Machine-learning estimates, not calculations

monoclinic zirconium oxide, I_O-W_Zr pair; ML-DFT-HSE06 (remark: shallow levels aren't counted); (+2/+1) thermodynamic transition level above the valence band edge: 3.16 eV